ML-r2SCAN+rVV10 with HSE06 band edges gives Ir3Si(001)/rhombohedral Al2O3(01-12) (remark: this method failed a lab check) an n-type barrier height of 4.28 eV.

ML-r2SCAN+rVV10 with HSE06 band edges gives Sc2C(10-10)/tetragonal HfO2(100) (remark: this method failed a lab check) an n-type barrier height of 1.40 eV.